# Surrogate-model predictions for materials that may not exist

We ran ML-HSE06 hybrid DFT on a Se monovacancy in Rb4Tl4Te2Se3O3 [#2] (remark: further charges may be stable) and found that its acceptor level (1-/0) above Ev is 1.33 eV.
When Al on N's site in Al2SiN3 [Pmn21] is calculated with ML-r2SCAN with HSE06 band edges (remark: further charges may be stable), the acceptor level (1-/0) above Ev is 2.89 eV.
When Ag replacing Bi in BaBi2B4O10 [#14] is calculated with ML-HSE06 hybrid DFT (remark: further charges may be stable), the acceptor level (1-/0) above Ev is 1.04 eV.
When Pr replacing Zn in ZnBe3Se4 [#215] is calculated with ML-r2SCAN with HSE06 band edges (remark: further charges may be stable; 4f levels left out), the acceptor level (1-/0) above Ev is 3.40 eV.
We ran ML-DD-RSH-CAM on Br replacing O in BaSbO2Cl [#63] (remark: further charges may be stable) and found that its acceptor level (1-/0) above Ev is 3.88 eV.
We ran ML-r2SCAN+rVV10 with HSE06 band edges on Sb replacing Sn in BaAu2SnS4 [#20] (remark: further charges may be stable) and found that its acceptor level (1-/0) above Ev is 0.92 eV.
We ran ML-r2SCAN+rVV10 with HSE06 band edges on Co replacing As in K3Ag3As2 [#166] (remark: further charges may be stable) and found that its acceptor level (1-/0) above Ev is 1.15 eV.
We ran ML-r2SCAN+rVV10 with HSE06 band edges on a Te monovacancy in AgHg2InTe4 [#121] (remark: further charges may be stable) and found that its acceptor level (1-/0) above Ev is 0.50 eV.
We ran ML-DD-RSH-CAM on an O-on-Pm antisite in Pm2Ti2O7 [#227] (remark: further charges may be stable; 4f levels left out) and found that its acceptor level (1-/0) above Ev is 2.26 eV.
We ran ML-r2SCAN+rVV10 with HSE06 band edges on O on Br's site in ZrNBr [R-3m] (remark: further charges may be stable) and found that its acceptor level (1-/0) above Ev is 0.16 eV.
We ran ML-HSE06 hybrid DFT on Cl on O's site in Ni6GeO8 [Fm-3m] (remark: further charges may be stable) and found that its acceptor level (1-/0) above Ev is 4.08 eV.
When O vacancy in NaZr8Ag3O18 [P3] is calculated with ML-r2SCAN with HSE06 band edges (remark: further charges may be stable), the acceptor level (1-/0) above Ev is 3.40 eV.
We ran ML-HSE06 hybrid DFT on H at an interstitial site in HfS2 [#166] (remark: further charges may be stable) and found that its acceptor level (1-/0) above Ev is 1.76 eV.
We ran ML-HSE06 hybrid DFT on a Te-on-Sb antisite in Sb2TeS2 [#14] (remark: further charges may be stable) and found that its acceptor level (1-/0) above Ev is 0.98 eV.
When Ni replacing Ga in ordered GaSb0.125As0.875 [#216] is calculated with ML-r2SCAN with HSE06 band edges (remark: further charges may be stable), the acceptor level (1-/0) above Ev is 0.23 eV.
We ran ML-r2SCAN with HSE06 band edges on Ca replacing Na in Na3IrH6 [#62] (remark: further charges may be stable) and found that its acceptor level (1-/0) above Ev is 4.45 eV.